According to ML-r2SCAN, Co2Ta6ScGd3Ge8 (No. 65) has an energy of formation of -0.59 eV/atom.
According to ML-PBEsol, the Ni2V6Zr3Sr9S4O41 (10-1) surface (No. 5) has an ionization energy of 4.44 eV.
According to ML-r2SCAN, the Ti3Ta/ZrO2 interface (remark: a learned potential made the glass; this method failed a lab check) has an effective work function of 3.78 eV.
At the ML-r²SCAN+rVV10 level, the (30-1) surface of Tl2PbHfSe4 (C2/c) shows an ionization energy of 4.76 eV.
According to ML-r2SCAN, Ru2MnO6 (No. 162) (remark: without LO-TO splitting) has a top optical phonon of 639 cm-1.
According to an ML model of a learned potential, amorphous Sb16Se57Te27 has a density of 5.13 g/cm³.
According to ML-r2SCAN, Ga2Cd2Mg3LuBa4 (No. 44) has a shear modulus of 14.3 GPa.
At the ML-r2SCAN level, Co9Sc2La (No. 166) shows an estimated band gap of 0.00 eV.
According to ML-RPBE, the Nb2Hf2CN (100) surface (No. 107) has an adsorption energy of N by RPBE of -2.93 eV.
According to ML-HSE06, P on the N site in WTaLiN4 (No. 2) (remark: further charges may be stable) has a transition level above valence band (+1/0) of 1.10 eV.
According to ML-HSE06 + SOC, the GaAs0.1875Sb0.8125/In0.4375Al0.5625As0.625P0.375 heterojunction, (001) orientation, at the in-plane lattice constant of Al0.25Ga0.75Sb (remark: this method failed a lab check) has a hole barrier from the first layer into the second of 0.71 eV.
At the ML-r²SCAN+rVV10 with HSE06 band edges level, the I4/mmm K2MgH4(001)/Pnma La2TiO5(001) interface shows a valence offset (film less substrate) of 1.27 eV.
At the ML-r2SCAN level, Fe2ScAcNa2H12 (No. 156) shows a mean electron mass of 1.46 m_e.
According to ML-PBE0, Gd on the Hf site in ferroelectric orthorhombic hafnia (remark: further charges may be stable; 4f levels left out) has a transition level above valence band (0/-1) of 0.90 eV.
According to ML-HSE06, amorphous Al0.63Si0.37O1.56N0.08 (remark: a learned potential made the glass) has an estimated gap with tail states of 4.94 eV.
At the ML-r2SCAN level, the (11-20) surface of LiYZn17 (R3m) shows a work function of 4.21 eV.
According to ML-r²SCAN+rVV10, the RuAl(110)–Ta-terminated TaN(10−11) (tungsten carbide type) interface (remark: this method failed a lab check) has a work of separation of 4.44 J/m².
At the ML-HSE06 level, MoCuAsS (Pmmm) shows an estimated band gap of 0.00 eV.
According to ML-r²SCAN+rVV10 with HSE06 band edges, the Fm-3m Mg2Si(110)/P42/nmc ZrO2(001) interface has a valence offset (film less substrate) of 4.63 eV.
According to ML-r²SCAN+rVV10, AuPd2InSc2 (No. 127) has a shear modulus of 41.7 GPa.
According to ML-r²SCAN+rVV10 with HSE06 band edges, the P-3m1 SrMg2N2(0001)/R-3m KLaO2(0001) interface has a valence offset (film less substrate) of -0.55 eV.
At the ML-r²SCAN+rVV10 level, MnCs2Br5F (No. 107) shows a mean electron mass of 1.83 m_e.
At the ML-r2SCAN level, the Cu13Zn5Mg2Hf6 (103) surface (No. 99) shows a surface energy of 1.76 J/m2.
At the ML-r2SCAN level, a neutral vacant O site in zirconium vanadate (ZrV2O7) (No. 14) (O-rich) shows a defect formation energy of 4.39 eV.
At the ML-r²SCANh level, BeSiAs2 (No. 122) shows an electronic permittivity of 9.1.
According to ML-r²SCAN+rVV10, the Pd(001)–FeSi-structured CoSi(110) interface (remark: this method failed a lab check) has a work of separation of 3.97 J/m².
According to an ML model of the study of a defect (r²SCAN, against HSE06's band edges, with one trapped carrier's self-interaction removed), Al on the Ge site in Ca5Ge3O11 (No. 2) (remark: further charges may be stable) has a defect's formation energy in mid-gap, under the growth that favours it of 0.35 eV.
At the ML-r²SCAN+rVV10 level, Mg8Sr3BaSb6As2 (No. 164) (temperature: 300) shows a mean lattice thermal conductivity with one isotope of each element at 300 K by the Boltzmann equation in r2SCAN of 4.2 W/(m K).
At the ML-r2SCAN level, the N5SiB2 (213) surface (No. 140) shows a surface energy of 1.60 J/m2.
According to ML-r²SCAN+rVV10, amorphous Si42As16Te11S31 (at.%) (remark: a learned potential made the glass) has a Young's modulus of 29.9 GPa.
At the ML-r2SCAN level, LaSc2TeIrPd (No. 123) shows a plasma frequency of 3.46 eV.
According to ML-r²SCAN, quasi-harmonic to first order, Pd2Ca2Si2B (No. 12) has a mean linear thermal expansion at 300 K by r2SCAN of 11.9 10⁻⁶/K.